Approximate values from a learned model for possibly hypothetical materials.

[ML-r²SCANh] CaIn2O4 in P21/m: ε∞ = 3.7